Values estimated by a neural network (not first-principles results).

Formula & Theory & Mass density [g/cm3] \\
\hline
amorphous As71Ta29 oxynitride with 23% N & an ML model of a learned potential & 5.09 \\
amorphous Si$_{0.49}$Ta$_{0.29}$Sc$_{0.18}$Al$_{0.04}$O$_{2.035}$ & an ML model of a learned potential & 4.01 \\
amorphous Ge$_{21}$Sb$_{9}$Te$_{70}$ & an ML model of a learned potential & 5.54 \\
amorphous Ge$_{28}$Se$_{50}$Si$_{22}$ & an ML model of a learned potential & 3.85 \\